Surrogate-model predictions

BeO (P63mc), In migration by the interstitial mechanism, wurtzite, charge +3 by estimated r2SCAN -> migration enthalpy 1.72 eV